Estimated by a model fitted to DFT

compound & method & remark & work of separation [J/m²] \\
\hline
Pd₂Si (101̄0) (P6̄2m)/LaCu₂ (101̄1) (P6/mmm) stack & estimated r²SCAN+rVV10 & - & 2.7 \\
PbO (001) covered by Pt (001) & estimated r²SCAN+rVV10 & this method failed a lab check: a work of adhesion's change between two substrates & 1.4 \\